Values estimated by a neural network for possibly hypothetical materials:

We ran ML-DFT (r2SCAN) on La9Ir4Au4F3 (No. 12) and found that its plasma frequency is 1.99 eV.
We ran ML-DFT (r2SCAN) on Ni10Ga3Sb3(21-31) (No. 189) and found that its surface energy is 1.25 J/m².